Surrogate-model predictions for materials that may not exist (not calculations):

RbLu(SO4)2 (#13); ML-r2SCAN; hole mass 10.0 m_e
Ca2MgTe4O12 (P1); ML-r2SCAN; hole mass 4.6 m_e
Li5YAg7Sn3Br21 (#82); ML-r2SCAN+rVV10; hole mass 2.05 m_e
BiCd3GaO6 (#160); ML-r2SCAN; hole mass 1.66 m_e
Cu4TiO5 (#10); ML-r2SCAN; hole mass 3.4 m_e
K6AuBr5 (C2/m); ML-r2SCAN+rVV10; hole mass 9.2 m_e
C2H14Gd2Mg2 (#146); ML-r2SCAN+rVV10; hole mass 1.74 m_e
Na7O2BrCl2 (#139); ML-r2SCAN; hole mass 5.7 m_e